crystalline MoHf in contact with a-Al2O3 was studied in ML-r2SCAN meta-GGA (remark: a learned potential made the glass; this method failed a lab check), where its effective work function equals 3.79 eV.
the titanium dioxide (100) (P42/mnm)/rhombohedral KErS2 (10-14) interface was studied in ML-r2SCAN+rVV10 with HSE06 band edges (remark: 4f levels left out), where its valence offset (film less substrate) equals -2.06 eV.
The (332) face of CuRhZr4 in I422 was studied in ML-r2SCAN meta-GGA, where its work function equals 3.84 eV.
Within ML-r2SCAN meta-GGA, Ag2La8Pt in P6/mmm is found to have a bulk modulus of 37.4 GPa.
Within ML-r2SCAN meta-GGA, Hf3Tl in contact with a-SiO2 (remark: a learned potential made the glass; this method failed a lab check) is found to have an effective work function of 3.94 eV.
The (010) surface of AlK2Se4 in Pmm2 was studied in ML-r2SCAN+rVV10, where its surface energy equals 0.26 J/m2.
Within ML-DD-RSH-CAM, antisite K on the Er sublattice (KEr) in ErKS2 in R-3m (remark: further charges may be stable; 4f levels left out) is found to have a transition level above valence band (0/-1) of 0.87 eV.
Within ML-r2SCAN+rVV10, tellurium dioxide (100) covered by platinum (001) (remark: this method failed a lab check) is found to have a work of separation of 0.88 J/m².
Within ML-r2SCAN with HSE06 band edges, a P vacancy defect (VP) in orthorhombic cadmium diphosphide (remark: further charges may be stable) is found to have a transition level above valence band (+1/0) of 0.95 eV.
Within ML-r2SCAN+rVV10, CdGaLiTe3 in Cm is found to have a mean lattice thermal conductivity with one isotope of each element at 300 K by the Boltzmann equation in r2SCAN of 3.8 W/(m K).
Within ML-r2SCAN meta-GGA, Ge3Sc3Sn in C2/m is found to have a bulk modulus of 83 GPa.
Within ML-r2SCAN+rVV10, CsF5Pb2 in I4/mmm is found to have a predicted band gap of 3.84 eV.
amorphous Sn5Te88S7 was studied in ML-r2SCAN+rVV10 (remark: a learned potential made the glass), where its density equals 5.66 g/cm³.
Within ML-r2SCAN+rVV10, monolayer WS2 on Ta(110) is found to have a unrelaxed work of separation of 1.81 J/m².
Within ML-r2SCAN+rVV10, AgCeCl6Na in P-31c is found to have a predicted band gap of 0.88 eV.
Within ML-r2SCAN meta-GGA, FeMnNbSi in F-43m is found to have a bulk modulus of 263 GPa.